Estimated by a model fitted to DFT

[ML-predicted hybrid DFT (HSE06)] baddeleyite-type hafnium oxide, Be(Hf)–Sr(Hf): binding energy (positive if they attract) (Be_Hf(-2) + Sr_Hf(-2) → Be_Hf–Sr_Hf(-4)) = -0.15 eV